Approximate values: calculated results with some random noise added.

Checked the approximate r²SCAN energy of segregation to the interface from within Si0.5Ge0.5 for the fluorine interstitial defect at the interface formed by Si0.5Ge0.5 on the (001) face of germanium (0.78·10¹⁴ at./cm²) (remark: the alloy is an ordered stand-in) and got -0.12 eV.
At the approximate HSE level, the E_bind for E_F = E_v + E_g/2 (isolated defects minus complex) for an oxygen divacancy in α-Al2O3 (R-3c) is 0.3 eV.
At the approximate r²SCAN level, the E(1−/0) - E_VBM for B on Ge's site in alpha-quartz GeO2 (P3121) is 0.68 eV.
For the interface segregation energy E_seg with respect to bulk Si for a substitutional Bi impurity (Ge or Si site) at the Si0.5Ge0.5-on-Si(110) interface (0.6·10¹⁴ at./cm²) (remark: the alloy is an ordered stand-in), the approximate r²SCAN value is 0.0 eV.
The value we adopt for the approximate HSE E_bind for E_F = E_v + E_g/2 (isolated defects minus complex) of interstitial gallium next to indium at the gallium position in α-GaN is 0.02 eV.
Density functional theory with approximate r²SCAN puts the energy of segregation to the interface from within GaN for O substituting for N at the In0.25Ga0.75N/GaN(0001) heterointerface (0.95·10¹⁴ at./cm²) at -0.48 eV.
According to approximate HSE, the E_bind for neutral defects (isolated defects minus complex) for Be on Ga's site next to Sn on Ga's site in β-Ga2O3 (C2/m) equals 3.60 eV.
For V_O-mediated S_O diffusion in corundum Al2O3 (R-3c, q=0) (remark: At the highest saddle the closed shell isn't the lowest electronic state), the barrier to migration along the (0 0 1) plane expected from approximate r²SCAN is about 4.61 eV.
Using approximate r²SCAN, we find that the upper bound to the energy barrier for 2D migration in the (0 0 1) plane for V_Ga-mediated Sn_Ga diffusion in β-Ga2O3 (C2/m, q=-2) (remark: r2SCAN's barrier changed by -0.33 eV from the smaller supercell to the larger, so it may not be converged in the cell's size) is about 4.0 eV.
If approximate PBE0 is used for strontium at the hafnium position next to carbon at the oxygen position in o-HfO2 (Pca2_1), the resulting E(0/1+) - E_VBM is 3.09 eV.
Method: approximate HSE; property: E_bind for neutral defects (isolated defects minus complex); structure: beryllium at the indium position next to beryllium at the indium position in ZB InP (remark: the host may rearrange around Be_In–Be_In(0)); value: 0.14 eV.
What does approximate r²SCAN give for the ΔE (interstitial in Ge bulk minus main interface site) of the H interstitial at the interface between Ge and the Si(111) substrate (1.95·10¹⁴ at./cm²)? 0.05 eV.
The E(3−/2−) - E_VBM that approximate PBE0 assigns to C on N's site next to a vacancy of O in Si2N2O (Cmc21) (remark: at or just beyond a band edge in HSE06) is about 6.97 eV.
If you need the substitutional impurity energy in the third atomic plane of silicon, referenced to the principal interface site for the Ge/Si(111) heterostructure with an interfacial Ge or Si atom replaced by B (1.95·10¹⁴ at./cm²), approximate r²SCAN gives 0.3 eV.
